Estimated by a model fitted to DFT

Crystal, Symmetry, System, Theory, Remark, Result
"hafnon, HfSiO4", -, nearest-neighbour configuration of the C-on-Si substitution and Mo on the Hf sublattice, ML-HSE06, shallow levels aren't counted, -3/-4 transition level relative to the CBM (downward) 0.44 eV
InGaZnO4, P2/m, "Zr_Ga-V_Ga complex, an ordered alloy", ML-estimated HSE06, shallow levels aren't counted, depth of the +1/-1 level below the CBM 1.68 eV
monoclinic ZrO2, P21/c, "Mn on Zr's site next to interstitial vanadium (V, which isn't a vacancy)", estimated HSE, shallow levels aren't counted, Ec − ε(0/-1) 1.42 eV
wurtzite ZnO, -, Ga_Zn substitution next to a Sn_Zn substitution, ML-estimated HSE06, shallow levels aren't counted, transition level below conduction band (+2/+1) 0.44 eV
α-quartz SiO2, -, N on the O sublattice directly beside an interstitial Cu atom, ML-predicted HSE06, shallow levels aren't counted, transition level below conduction band (+1/0) 4.72 eV